{"compound": "tetragonal Sr2GaCrCo", "space_group": "No. 123", "method": "ML-r2SCAN+rVV10", "elastic modulus c13 [GPa]": 18}